compound  symmetry  case  method  filled surface states above valence top [eV]
Ca₂In₂GeO₇  P2₁, monoclinic  (100) surface  ML-r2SCAN  0.293
BaGeN₂  Cmce, orthorhombic  (100) surface  ML-r2SCAN  0.189
Li₃La₇AsBr₇O₁₁  Cmm2, orthorhombic  (311) surface  ML-r2SCAN  0.505
B₁₄Se₅  Cm, monoclinic  (111̄) surface  ML-r²SCAN+rVV10  0.454
LaTiPO₆  P3̄1c, trigonal  (101̄2) surface  ML-r2SCAN  0.405
SrZn₂V₂O₈  R3̄, rhombohedral  (011̄2) surface  ML-r2SCAN  0.271
Ba2Mn(PO4)(P2O7)  P21/c  (001) surface  ML-r²SCAN+U  0.251
Zn2TiO4  C2  (100) surface  ML-r2SCAN  0.180